Surrogate-model predictions

With surrogate HSE06, we obtain for a complex of F in place of one O atom and interstitial Zn in wurtzite ZnO (P63mc) (remark: shallow levels aren't counted) a +3/+1 level relative to the VBM of 2.13 eV.

With ML-predicted HSE06, we obtain for the 1NN complex of the As-on-N substitution with Li on the Al sublattice in wurtzite AlN (remark: shallow levels aren't counted) a transition level above valence band (+1/0) of 1.93 eV.

With ML-HSE06, we obtain for substitutional W on the Hf site and Hf at an interstitial site side by side in ferroelectric orthorhombic HfO2 (remark: shallow levels aren't counted) a thermodynamic +1/0 level above the valence band of 4.32 eV.

With ML-HSE06, we obtain for the 1NN complex of substitutional W on the Ga site with W on the Ga sublattice in wurtzite GaN (P63mc) (remark: shallow levels aren't counted) a E(+3/+2) − E_VBM of 1.37 eV.

With ML-predicted HSE06, we obtain for a nearest-neighbor pair of a Sr atom occupying a Ga site and substitutional Ba on the Ga sublattice in β-Ga2O3 (C2/m) (remark: shallow levels aren't counted) a (0/-1) level measured from the valence band maximum of 1.48 eV.

Calculations on silver replacing a silicon atom paired with sulfur substituting for silicon in c-Si with ML-HSE06 (remark: shallow levels aren't counted) yield a ε(+1/0) − E_V of 0.41 eV.

Calculations on Sr on the Ga sublattice and Cu at a site normally held by In side by side in CuAu-type InGaAs2 (an ordered alloy) with surrogate HSE06 (remark: shallow levels aren't counted) yield a -1/-2 charge-state transition energy above the VBM of 0.4 eV.

With surrogate HSE06, we obtain for the Cu_Zr-Ga_Zr complex in monoclinic ZrO2 (remark: shallow levels aren't counted) a ε(+1/0) above the valence band maximum of 0.5 eV.